- hexagonal Ho5NiSn3 in P6_3/mcm: ML-r²SCAN bulk modulus 72 GPa